CrV$_3$Sc$_2$H$_4$O$_{13}$ (C2/c); ML-HSE06 hybrid DFT; electronic part of the relative permittivity (ε$_{el}$): 3.8
MgCdSe2 (Pmn21); ML-r2SCAN meta-GGA; electronic contribution to the dielectric constant from r2SCAN: 5.2
Cd$_2$FeP$_2$O$_8$ (P$\bar{4}$); ML-HSE06 hybrid DFT; electronic part of the relative permittivity (ε$_{el}$): 2.9
BaPt2O5 (C2/m); ML-HSE06 hybrid DFT; electronic part of the relative permittivity (ε$_{el}$): 5.2
CdZnO2 (P-4m2); ML-PBE0; electronic part of the relative permittivity (ε$_{el}$): 4.5
TaLi$_3$O$_4$ (I4/mmm); ML-HSE06 hybrid DFT; electronic part of the relative permittivity (ε$_{el}$): 3.8
YSc2SbSe6 (R3m); ML-HSE06 hybrid DFT; electronic part of the relative permittivity (ε$_{el}$): 9
W$_2$MoNd$_6$O$_{18}$ (C2); ML-r2SCANh; electronic part of the relative permittivity (ε$_{el}$): 4.2
AuFeSe$_2$ (Pna2$_1$); ML-r2SCAN meta-GGA; electronic contribution to the dielectric constant from r2SCAN: 13
TaO$_2$F (Cc); ML-HSE06 hybrid DFT; electronic part of the relative permittivity (ε$_{el}$): 3.7
AgGaCr$_3$La$_3$O$_{11}$ (C2/m); ML-HSE06 hybrid DFT; electronic part of the relative permittivity (ε$_{el}$): 5.0
TaMgLaO$_5$ (P4/nmm); ML-HSE06 hybrid DFT; electronic part of the relative permittivity (ε$_{el}$): 3.4
RuSrGe$_4$O$_{10}$ (P4/ncc); ML-HSE06 hybrid DFT; electronic part of the relative permittivity (ε$_{el}$): 3.3
SnMg$_2$GeP$_4$ (I$\bar{4}$); ML-r2SCAN meta-GGA; electronic contribution to the dielectric constant from r2SCAN: 8
Ga$_6$Li$_8$Ba$_6$Sb$_3$As$_{11}$ (P$\bar{1}$); ML-r2SCAN meta-GGA; electronic part of the relative permittivity (ε$_{el}$): 11
Rb3Ge(NO3)F6 (P63/mmc); ML-r2SCAN meta-GGA; electronic contribution to the dielectric constant from r2SCAN: 2.1
Mo$_2$Nd$_2$O$_7$ (I4$_1$/a); ML-HSE06 hybrid DFT; electronic part of the relative permittivity (ε$_{el}$): 5.9
dmitryivanovite (Al$_2$CaO$_4$); ML-HSE06 hybrid DFT; electronic part of the relative permittivity (ε$_{el}$): 2.7
Be$_4$Mg$_2$Te$_2$Se$_3$S (I$\bar{4}$2d); ML-HSE06 hybrid DFT; electronic part of the relative permittivity (ε$_{el}$): 5.4
SnIH (P2$_1$2$_1$2$_1$); ML-r2SCAN meta-GGA; electronic contribution to the dielectric constant from r2SCAN: 6.6
ScSb$_3$O$_{14}$P$_2$ (R$\bar{3}$m); ML-r2SCAN meta-GGA; electronic contribution to the dielectric constant from r2SCAN: 3.2
NaGd$_2$KS$_4$ (Cmcm); ML-r2SCAN and PBEsol; electronic part of the relative permittivity (ε$_{el}$): 5.3
Ba$_3$SiBiBO$_8$ (P$\bar{3}$m1); ML-r2SCAN0; electronic part of the relative permittivity (ε$_{el}$): 3.6
CaSiAs2 (I-42d); ML-r2SCAN meta-GGA; electronic contribution to the dielectric constant from r2SCAN: 10
TaYSrBeO$_6$ (Pc); ML-r2SCAN meta-GGA; electronic contribution to the dielectric constant from r2SCAN: 4.2
RbZr2Ti3NbO13 (P-1); ML-r2SCANh; electronic part of the relative permittivity (ε$_{el}$): 3.9
Hg$_{16}$B$_8$BrCl$_7$O$_{24}$ (P$\bar{6}$); ML-DFT (PBEsol); electronic part of the relative permittivity (ε$_{el}$): 4.6
K3Rb2Ga5S10 (R-3m); ML-HSE06 hybrid DFT; electronic part of the relative permittivity (ε$_{el}$): 3.7
ScMgCeN$_3$ (Imm2); ML-HSE06 hybrid DFT; electronic part of the relative permittivity (ε$_{el}$): 8
Fe$_2$Na$_2$OSe$_2$ (I4/mmm); ML-r2SCAN meta-GGA; electronic contribution to the dielectric constant from r2SCAN: 6.3
Ga$_3$ScO$_6$ (I4mm); ML-r2SCAN meta-GGA; electronic part of the relative permittivity (ε$_{el}$): 4.0
Cs4Rb2Cd3Cl12 (P-4); ML-r2SCAN meta-GGA; electronic contribution to the dielectric constant from r2SCAN: 2.6